{"formula": "orthorhombic Lu2CaO4", "sg": "Pnma, #62", "case": "(0 0 1) face, from the bulk band edges", "xc": "ML-HSE06", "ionization potential [eV]": 6.6}
{"formula": "monoclinic Ta2Cu6Te8Pb4S7", "sg": "Cc, #9", "xc": "ML-r²SCAN+rVV10, quasi-harmonic to first order", "mean linear thermal expansion at 300 K by r2SCAN [10⁻⁶/K]": 12}
{"formula": "orthorhombic GaSm2Te", "sg": "Cmcm, #63", "case": "neutral gallium-site vacancy, Ga-rich", "xc": "ML-r2SCAN", "defect formation energy [eV]": 2.6}
{"formula": "rhombohedral bismuth (Bi)", "sg": "R-3m, #166", "case": "isolated Pd solute atom", "xc": "ML-r²SCAN+rVV10", "heat of solution from its element [eV]": 0.7}